Estimated by a model fitted to DFT

| crystal | functional | remark | ideal work of separation [J/m2] |
|---|---|---|---|
| tetragonal Sr4As2O(001) on a trigonal Sm2O2S(0001) substrate | surrogate r2SCAN+rVV10 | - | 0.6 |
| tetragonal Hf2Ge(112) on a cubic ZrRh3(111) substrate | surrogate r2SCAN+rVV10 | - | 4.5 |
| Fm-3m Rb2S(110) on Ia-3 Dy2O3(110) | surrogate r2SCAN+rVV10 | - | 0.88 |
| Pm-3m RbMnF3(100) on P63/mmc AgAlO2(10-10) | surrogate r2SCAN+rVV10 | - | 0.72 |
| cubic InP(110) on a rhombohedral KDyS2(10-14) substrate | surrogate r2SCAN+rVV10 | - | 0.59 |
| α-CaF2(111) on a trigonal BaMg2As2(0001) substrate | surrogate r2SCAN+rVV10 | - | 0.54 |
| monoclinic Hf2Te(100) on a cubic YH2(110) substrate | surrogate r2SCAN+rVV10 | - | 1.48 |
| triclinic HfZrO4(001) [baddeleyite (001)] on an orthorhombic CdP2(010) substrate | surrogate r2SCAN+rVV10 | - | 0.65 |
| orthorhombic MoP2(111) on a cubic Rb2PtCl6(110) substrate | surrogate r2SCAN+rVV10 | this method failed a lab check: work of separation | 0.41 |
| Ni(001) deposited on V-ended VB2(0001) (aluminium diboride structure) | surrogate r2SCAN+rVV10 | this method has passed no lab check, and failed one on pairs that react | 5.72 |
| Cmcm Hf3AlN(021) on R-3m CuAlO2(01-12) | surrogate r2SCAN+rVV10 | this method failed a lab check: work of separation | 2.45 |
| tetragonal ZrS(001) on a rhombohedral Sb(01-15) substrate | surrogate r2SCAN+rVV10 | - | 0.58 |
| hexagonal AuSn(0001) on a body-centered cubic V(100) substrate | surrogate r2SCAN+rVV10 | - | 3.39 |
| I-42d CdSnAs2(110) on Fm-3m SnF3(110) | surrogate r2SCAN+rVV10 | - | 0.49 |
| TaN(11-20) [P-62m] on a tetragonal Ti5Si4(001) substrate | surrogate r2SCAN+rVV10 | - | 3.29 |
| orthorhombic Nb2B3(010) on a monoclinic Ga2Se3(010) substrate | surrogate r2SCAN+rVV10 | this method failed a lab check: work of separation | 2.34 |